Machine-learning estimates for real and hypothetical materials:

[ML-HSE] BiInS3(100) [Pnma], from the bulk band edges: ionization energy = 6.64 eV
[ML-HSE06 on a learned potential's paths] Ag3InGeO5 [Pna21], vacancy-mediated silver self-diffusion, ion charge: 2, path: the easiest: migration barrier = 0.25 eV
[ML-r²SCAN] a-SiO2/a-HfO2 heterostructure with a ternary oxide interlayer of 50 cation% B and 50 cation% Ge (remark: a learned potential made the glass; this method failed a lab check; the HfO2 is largely crystalline): threshold shift = -0.146 V
[ML-r²SCAN] ZrCuAu [I4mm]: bulk modulus = 150 GPa
[ML-r²SCAN+rVV10 with HSE06 band edges] ordered Mg0.5Cd0.5SnAs2 [I-4], rhodium substitutional on magnesium (Rh_{Mg}) (remark: further charges may be stable): transition level above valence band (0/-1) = 0.77 eV
[ML-r²SCAN+rVV10] Ta(110)/IrO2(110) (remark: this method failed a lab check): work of separation = 5.13 J/m²
[ML-r²SCAN+rVV10 with HSE06 band edges] CuSbS2(001) [Pnma] grown on Sb2S3(100) [Pnma]: valence offset (film less substrate) = 0.44 eV
[ML-HSE06 + SOC] junction between In0.625Al0.3125Ga0.0625Sb and InGaSb (87.5% In) on InP(001) (remark: this method failed a lab check): hole barrier from the first layer into the second = -0.19 eV
[ML-r²SCAN] Zr2IrGa2 [P4/mnc]: estimated band gap = 0.00 eV
[ML-r²SCAN] PdSc2Te2(103) [I4/mmm]: surface energy = 0.36 J/m2
[ML-r²SCAN+rVV10] MnRh3Sb4 [P21/c]: shear modulus = 53 GPa
[ML-r²SCAN+rVV10] amorphous Ge50Na36Pt14 oxide (remark: a learned potential made the glass): density = 4.33 g/cm³
[ML-r²SCAN with HSE06 band edges] ScNi2 contact to CdSe(0001) (remark: this method failed a lab check): electron barrier = -0.56 eV
[ML-HSE] a-Si25.8Ta10O39.1N25 (remark: a learned potential made the glass): estimated gap with tail states = 3.24 eV
[ML-r²SCAN] Rh2In3Sb(110) [I-4m2]: work function = 4.34 eV
[ML-r²SCAN] RbCdAs [P4/nmm], at 300 K: isotopically pure lattice thermal conductivity = 1.62 W/(m K)
[ML-r²SCAN] EuGeF6(100) [P213]: ionization energy = 4.35 eV
[ML-r²SCAN] La2Pd6BP [R-3m]: plasma frequency = 2.77 eV
[ML-r²SCAN] a-Si20.9Sr10.1Ta7.7O41.7N19.6 (remark: a learned potential made the glass): formation energy = -2.39 eV/atom
[ML-r²SCAN+rVV10] a-Si18.6B16.2Mg5.7O44N15.5 (remark: a learned potential made the glass): density = 2.35 g/cm³
[ML-HSE06 on a learned potential's paths] La3NiAlO7 [P63], vacancy-mediated nickel self-diffusion, ion charge: 2, path: the easiest: migration barrier = 1.82 eV
[ML-r²SCANh] Ba2Mg3In10Si3Ge2N20 [P-1]: static permittivity = 16.6
[ML-r²SCAN] AgScSeS [R3m]: estimated band gap = 1.44 eV
[an ML model of a dielectric-dependent hybrid + SOC] junction between BaZrO3 and SrHf0.75Sn0.25O3 on BaSnO3(001) (remark: this method failed a lab check): electron barrier from the first layer into the second = 1.17 eV